crystal	symmetry	method	remark	offset of the lowest direct gap above the band gap computed with DD-r²SCANH [eV]
SrGe₂O₅	I4/m, no. 87	ML-DD-r2SCANH with spin-orbit coupling	-	0.038
AgCdGaSe3	C2221	ML-DD-r2SCANH with spin-orbit coupling	-	0.001
ScLu₃Si₂O₁₀	P3̄c1, no. 165	ML-DD-r2SCANH with spin-orbit coupling	-	0.029
CaAl12O19	P63/mmc	ML-DD-r2SCANH with spin-orbit coupling	-	0.000
CdSmBaPSe₂	Pnma, no. 62	ML-DD-r2SCANH	4f levels left out	0.003
ZrAlLiO₄	P4₁22, no. 91	ML-DD-r2SCANH	-	0.022
Bi₃K₂BO₄N₂	R3̄m, no. 166	ML-DD-r2SCANH with spin-orbit coupling	-	0.202
RhInZnO₄	Imma, no. 74	ML-DD-r2SCANH with spin-orbit coupling	-	0.010